{"formula": "BiAl0.75Sc0.25O3/SrZr0.25Sn0.75O3 on SrTiO3(001)", "xc": "an ML model of a dielectric-dependent hybrid with spin–orbit coupling", "remark": "this method failed a lab check", "valence band offset (BiAl0.75Sc0.25O3 relative to SrZr0.25Sn0.75O3) [eV]": 1.4}
{"formula": "interface of calcium stannate with lanthanum scandate grown on SrTiO3(001)", "xc": "an ML model of a dielectric-dependent hybrid with spin–orbit coupling", "remark": "this method failed a lab check", "valence band offset (CaSnO3 relative to LaScO3) [eV]": -0.9}
{"formula": "interface of β-Al0.5In0.25Ga1.25O3 with β-Al0.75In0.25GaO3 grown on β-Al0.5Ga1.5O3(010)", "xc": "an ML model of a dielectric-dependent hybrid with spin–orbit coupling", "remark": "this method failed a lab check", "valence band offset (β-Al0.5In0.25Ga1.25O3 relative to β-Al0.75In0.25GaO3) [eV]": 0.1}
{"formula": "interface of LaAl0.5Lu0.5O3 with Ba0.5Sr0.5Zr0.75Sn0.25O3 grown on Ba0.5Pb0.5Hf0.5Ti0.5O3(001)", "xc": "an ML model of a dielectric-dependent hybrid with spin–orbit coupling", "remark": "this method failed a lab check", "valence band offset (LaAl0.5Lu0.5O3 relative to Ba0.5Sr0.5Zr0.75Sn0.25O3) [eV]": 0.8}
{"formula": "interface of Sr0.5Pb0.5Hf0.75Sn0.25O3 with Sr0.5Pb0.5ZrO3 grown on KNbO3(001)", "xc": "an ML model of a dielectric-dependent hybrid with spin–orbit coupling", "remark": "this method failed a lab check", "valence band offset (Sr0.5Pb0.5Hf0.75Sn0.25O3 relative to Sr0.5Pb0.5ZrO3) [eV]": -0.3}
{"formula": "interface of LaAl0.25Y0.75O3 with lead metastannate grown on Ba0.5Ca0.5ZrO3(001)", "xc": "an ML model of a dielectric-dependent hybrid with spin–orbit coupling", "remark": "this method failed a lab check", "valence band offset (LaAl0.25Y0.75O3 relative to PbSnO3) [eV]": -0.5}
{"formula": "β-Al0.75In0.25GaO3/β-Al1.25Ga0.75O3 on β-Ga2O3(001)", "xc": "an ML model of a dielectric-dependent hybrid with spin–orbit coupling", "remark": "this method failed a lab check", "valence band offset (β-Al0.75In0.25GaO3 relative to β-Al1.25Ga0.75O3) [eV]": 0.2}
{"formula": "Ba0.5Pb0.5TiO3/SrZr0.5Hf0.5O3 on SrTi0.25Ge0.75O3(001)", "xc": "an ML model of a dielectric-dependent hybrid with spin–orbit coupling", "remark": "this method failed a lab check", "valence band offset (Ba0.5Pb0.5TiO3 relative to SrZr0.5Hf0.5O3) [eV]": 1.4}
{"formula": "interface of potassium niobate with K0.5Na0.5Ta0.5Nb0.5O3 grown on K0.5Na0.5TaO3(001)", "xc": "an ML model of a dielectric-dependent hybrid with spin–orbit coupling", "remark": "this method failed a lab check", "valence band offset (KNbO3 relative to K0.5Na0.5Ta0.5Nb0.5O3) [eV]": 0.1}
{"formula": "interface of β-(Al0.375Ga0.625)2O3 with β-(Al0.625Ga0.375)2O3 grown on β-Ga2O3(−201)", "xc": "an ML model of a dielectric-dependent hybrid with spin–orbit coupling", "remark": "this method failed a lab check", "valence band offset (β-Al0.75Ga1.25O3 relative to β-Al1.25Ga0.75O3) [eV]": 0.2}
{"formula": "interface of β-Al0.75In0.25GaO3 with β-AlGaO3 grown on β-In0.5Ga1.5O3(−201)", "xc": "an ML model of a dielectric-dependent hybrid with spin–orbit coupling", "remark": "this method failed a lab check", "valence band offset (β-Al0.75In0.25GaO3 relative to β-AlGaO3) [eV]": 0.2}
{"formula": "interface of β-Al0.25In0.5Ga1.25O3 with β-(Al0.625Ga0.375)2O3 grown on β-AlIn0.25Ga0.75O3(001)", "xc": "an ML model of a dielectric-dependent hybrid with spin–orbit coupling", "remark": "this method failed a lab check", "valence band offset (β-Al0.25In0.5Ga1.25O3 relative to β-Al1.25Ga0.75O3) [eV]": 0.4}